At the ML-r²SCAN level, melt-quenched amorphous Si16.8B10.2Ti8.1O65 (remark: a learned potential made the glass) shows a zero-frequency dielectric constant of 5.52.
According to ML-r²SCAN, GeB12C2 [No. 8] (at a temperature of 300 K) has a phonon thermal conductivity of the isotopically pure crystal of 76 W m⁻¹ K⁻¹.
At the ML-HSE06 level, YScGe4CN6 [No. 186] shows a high-frequency dielectric constant of 5.86.
According to ML-r²SCAN, melt-quenched amorphous La23.5Al11.8Si2.7Ti1.2O60.8 (remark: a learned potential made the glass) has a formation energy of -3.46 eV per atom.
According to ML-r²SCAN, a ZrAl3 contact on 6H-SiC(0001) has an energy per unit interface area of 1.89 J m⁻².
At the ML-r²SCAN level, Sr2Y4B4Rh4N5 [No. 47] shows a formation energy per atom of -1.22 eV per atom.
According to ML-r²SCAN, GaTcO2 [No. 194] has an estimated band-gap energy of 0.00 eV.
At the ML-r²SCAN+rVV10 level, a-Te0.47Sb0.38Si0.15 (remark: a learned potential made the glass) shows a formation energy of 0.05 eV per atom.
According to ML-BEEF-vdW, on RPBE's structures, the (1 1 -1) facet of Sr2Ir2Ga [No. 15] has a BEEF-vdW hydrogen adsorption energy E_ads of -0.75 eV.
At the ML-r²SCAN level, Y8Re15B6Pd2Au3 [No. 189] shows a formation energy per atom of -0.43 eV per atom.
At the ML-r²SCAN+rVV10 level, Na(110)/TiO2-terminated cubic perovskite-type BaTiO3(001) (remark: this method failed a lab check) shows an ideal work of separation (W_sep) of 1.44 J m⁻².
According to ML-r²SCAN, WPdTe [No. 216] (remark: without LO-TO splitting) has a highest-frequency Γ mode without LO–TO splitting of 204 cm⁻¹.
According to ML-r²SCAN, Ag7SeS2F2 [No. 44] has an ωp of 2.22 eV.
According to ML-r²SCAN, the dilute limit of Ru doping in Fe [No. 229] has an enthalpy of solution from the pure element of 0.37 eV.
According to ML-r²SCAN+rVV10, amorphous Zr30Mg9Te61 (remark: a learned potential made the glass) has a mass density of 5.45 g cm⁻³.
According to ML-r²SCAN+rVV10, Cs2Ca(SCN)4·2H2O [No. 15] has a mh* of 7.8 m₀.
According to ML-r²SCAN+rVV10, the (11-23) surface of Y4CuTe3 [R-3m] has a specific surface energy of 0.80 J m⁻².
At the ML-r²SCAN+rVV10 level, melt-quenched amorphous Zr21.6Te9.8Sc2.4O66.3 (remark: a learned potential made the glass) shows a formation energy of -2.90 eV per atom.
According to ML-r²SCAN+rVV10 with HSE06 band edges, the tetragonal InGaAs2(112) [zincblende (110)]/tetragonal CuInS2(101) heterointerface has a hole barrier from InGaAs2 into CuInS2 of 0.48 eV.
According to ML-r²SCAN, Ni3Pt13 [No. 229] has a compression modulus of 253 GPa.
According to ML-r²SCANh, HfGe2Te3O12 [No. 113] has a total (electronic + ionic) dielectric constant of 16.9.
At the ML-HSE06 level, melt-quenched amorphous GaAsSbS (atomic ratio Ga:As:Sb:S = 7:15:4:74) (remark: a learned potential made the glass) shows an estimated band gap excluding tail states of 2.34 eV.
At the ML-r²SCAN+rVV10 level, the (103) surface of Sb3GaTe2 [Fddd] shows a work function Φ of 4.46 eV.
At the ML-r²SCAN level, Na in Mo at 500 K shows a Gibbs energy of GB segregation of -1.19 eV.